Formula & Symmetry & Theory & Remark & top zone-centre optical mode [1/cm] \\
\hline
SrLa2O4 & Cmcm, orthorhombic & ML-r2SCAN meta-GGA & without LO-TO splitting & 524 \\
RaMnNiSb2 & P21, monoclinic & ML-r2SCAN meta-GGA & without LO-TO splitting & 212 \\
DyAsO4 & I41/amd & ML-r2SCANh & without LO-TO splitting & 913 \\
K2CdSnCl6 & P-1, triclinic & ML-r2SCAN+rVV10 & without LO-TO splitting & 252 \\
Cu3CrS4 & P-43m, cubic & ML-r2SCAN meta-GGA & without LO-TO splitting & 432 \\
La2Mo2O7 & I41/a & ML-r2SCAN+U & without LO-TO splitting & 681 \\
NaAtO4 & I41/a, tetragonal & ML-r2SCAN meta-GGA & without LO-TO splitting & 771 \\
Ho3GaS6 & Cmc21, orthorhombic & ML-r2SCAN meta-GGA & without LO-TO splitting & 380 \\
NbSe2Br2 & P-1, triclinic & ML-r2SCAN+rVV10 & without LO-TO splitting & 341 \\
Ba3CaIrO6 & R-3c, rhombohedral & ML-r2SCAN meta-GGA & without LO-TO splitting & 577 \\
Mg2Ni2Ge2P2Pb & Pnma, orthorhombic & ML-r2SCAN meta-GGA & without LO-TO splitting & 366 \\
K2NbHg2OF9 & R-3m, rhombohedral & ML-r2SCAN meta-GGA & without LO-TO splitting & 797 \\
Ba2Ca2As2O & I4/mmm, tetragonal & ML-r2SCAN+rVV10 & without LO-TO splitting & 331 \\
MgSnN2 & Pna21, orthorhombic & ML-r2SCAN meta-GGA & without LO-TO splitting & 673 \\
Rb4O3 & P21/m, monoclinic & ML-r2SCAN+rVV10 & without LO-TO splitting & 593 \\
SrLa12ZrTi6SiO35 & P21/c, monoclinic & ML-PBE0 & without LO-TO splitting & 885 \\
ZnTiO3 & R-3 & ML-r2SCANh & without LO-TO splitting & 723 \\
GaAgBi2Te2Se3 & Cc, monoclinic & ML-r2SCAN+rVV10 & without LO-TO splitting & 227 \\
Mn7GeCl16 & Fmmm, orthorhombic & ML-r2SCAN+rVV10 & without LO-TO splitting & 281 \\
Zn2TeF8 & C2/m, monoclinic & ML-r2SCAN meta-GGA & without LO-TO splitting & 541 \\
Zn2Ge2Sb3As & Ama2 & ML-r2SCAN+rVV10 & without LO-TO splitting & 253 \\
KS2O3 & Cc, monoclinic & ML-r2SCAN+U & without LO-TO splitting & 1177 \\
Be3AlPTe3 & Pmn21 & ML-HSEsol & without LO-TO splitting & 574 \\
Ca4Sc2SO10 & Pmc21, orthorhombic & ML-r2SCAN meta-GGA & without LO-TO splitting & 960 \\
TlHoW2O8 & C2/c, monoclinic & ML-r2SCAN+U & without LO-TO splitting & 934 \\
CaPtH6 & F-43m, cubic & ML-r2SCAN meta-GGA & without LO-TO splitting & 2465 \\
Ba2Si & Pnma, orthorhombic & ML-r2SCAN meta-GGA & without LO-TO splitting & 199 \\
Na2ZrO3 & C2/c & ML-PBE0 & without LO-TO splitting & 663 \\
OCr2 & Fd-3m & ML-r2SCAN meta-GGA & without LO-TO splitting & 533 \\
Bi2ZnO4 & P42/mbc & ML-r2SCAN meta-GGA & without LO-TO splitting & 662 \\
CaAl2H37C11N11 & Pc & ML-r2SCAN meta-GGA & without LO-TO splitting & 3506 \\
Tl2P2O7 & P21/c, monoclinic & ML-r2SCAN meta-GGA & without LO-TO splitting & 1234 \\